README: all listed values are machine-learned estimates of what the stated method would give and should not be cited as calculations or measurements. Some random noise has been added.

Note that the surrogate HSE06 hybrid DFT incremental binding energy (separate cluster and interstitial minus the combined complex, all neutral) for diamond cubic Si containing the F_i defect attached to the Be2V cluster is 2.8 eV.
According to surrogate HSE06 hybrid DFT, the interstitial binding energy (relative to the existing neutral cluster and a distant neutral interstitial, positive if bound) for one copper atom in an interstitial position held at a single In3V defect in diamond-cubic germanium (Fd-3m) equals 1.7 eV.
We consider Hf-terminated orthorhombic perovskite-structured SrHfO3 (101) coated with TiAl (101), with oxygen at 13.6 atoms per nm² at the boundary (remark: this method failed a lab check: a work of adhesion's change between two substrates), for which the surrogate r2SCAN+rVV10 relaxed separation work is about 1.9 J m-2.
In the case of the nearest-neighbour configuration of magnesium at a site normally held by Mo and a single nitrogen atom replacing Se in ML MoSe2 (remark: all defects neutral), the pair binding energy from surrogate HSE06 hybrid DFT is 1.0 eV.
Our surrogate r2SCAN meta-GGA estimate of the segregation energy (energy change on moving the dopant from inside the semiconductor to its most stable interface site) for tellurium on a host lattice site at the buried interface of Rh (fcc)-covered Si (111) (remark: an idealized interface) is -1.6 eV.
Here the bulk-to-interface segregation energy for nitrogen on the Si sublattice where a-La2O3 meets Si (001) (remark: an idealized interface; a learned potential made the glass) is given by surrogate r2SCAN meta-GGA as -1.34 eV.
When the Pd–O complex (Pd_{Ga}–O_{N}) in GaN is treated with surrogate HSE06 hybrid DFT, the association energy (neutral pair from neutral constituents, positive if bound) is about 1.6 eV.
For the Ni (111)/fluorite-structured BaF2 (111) boundary decorated with an amount of sulfur equivalent to 1/2 ML (remark: not checked against measurements), we find the surrogate r2SCAN meta-GGA relaxed interfacial work of separation to be 0.1 J m-2.
Our surrogate r2SCAN+rVV10 estimate of the film-substrate work of separation (including relaxation, with the impurity remaining on the surface where it is more stable) for Co (0001) on TiO2-terminated cubic perovskite-structured SrTiO3 (001) with 2/3 ML of nitrogen where the two meet (remark: this method failed a lab check: a work of adhesion's change between two substrates) is about 0.50 J m-2.
Property: pairing energy (> 0 is attractive) for neutral pair from neutral constituents; system: Bi on Zr's site next to Cd on Zr's site in monoclinic ZrO2 (P21/c); surrogate HSE06 hybrid DFT value: 3.54 eV.
What does surrogate r2SCAN meta-GGA give for the solute segregation energy (energy with the dopant at its preferred interface site less that with it in the semiconductor) of an interface between BaGe6 and Si (001) containing hafnium at an interstitial site (remark: an idealized interface)? -2.5 eV.
We report the surrogate r2SCAN meta-GGA work of adhesion (energy per area to part the interface into relaxed surfaces, leaving the impurity where the energy is lower) for Pd (111) on CrB-structured VB (111) with an amount of silicon equivalent to 0.44 ML where the two meet (remark: not checked against measurements) as 2.5 J m-2.
The entry for Co (0001) in contact with Sr-terminated orthorhombic perovskite-structured SrHfO3 (101) across an interface containing phosphorus at a coverage of 0.14 ML (remark: this method failed a lab check: a work of adhesion's change between two substrates) records the surrogate r2SCAN+rVV10 relaxed work of separation (impurity left on the energetically preferred surface) as about 1.66 J m-2.
